Estimated by a model fitted to DFT

surrogate HSE06 predicts that In on Hf's site next to P on O's site in polar orthorhombic HfO2 has a complex binding energy, In_Hf(-1) + P_O(+5) → In_Hf–P_O(+4) of 1.67 eV.